Approximate values from a learned model for known or invented materials (not simulated directly).

When a (212)-oriented surface of C5H10N2O7P2 (space group P-1) is calculated with an ML model of the study of adsorption in HSE06+D4 (starting from r2SCAN's structures), the E_ads(F) from HSE06+D4 is 1.3 eV.

We ran ML-r2SCAN+rVV10 on a learned potential's paths on Ca_i diffusion in calcium monoselenide (CaSe) (space group Fm-3m) (ion charge: 2, path: the easiest) and found that its diffusion energy barrier is 0.9 eV.

When the Li(110)–TiO2(101) (anatase type) interface is calculated with ML-r2SCAN+rVV10 with HSE06 band edges, the Ec − EF at the interface is 0.0 eV.

When the Ba0.5Sr0.5TiO3/SrZr0.25Ti0.75O3 heterojunction on YLuO3(001) is calculated with an ML model of a dielectric-dependent hybrid + spin-orbit coupling (remark: this method failed a lab check), the ΔEv (Ba0.5Sr0.5TiO3 relative to SrZr0.25Ti0.75O3) is 0.3 eV.